Estimated by a model fitted to DFT

P substituting for Al and one Y atom in place of a host Al atom side by side in α-Al2O3 (R-3c) was studied in ML-HSE06, where its binding energy (positive if they attract) (Fermi level at mid-gap) equals 0.31 eV. Within ML-estimated HSE06, a Cr interstitial next to interstitial Li in monoclinic HfO2 (remark: shallow levels aren't counted) is found to have a +2/+1 level, VBM-referenced of 3.44 eV. Within ML-predicted HSE06, Sn hopping via vacancies in SiC (F-43m) (3C, on Si's site, paired with a vacancy of Si, charge +2) is found to have a migration barrier of 7.7 eV.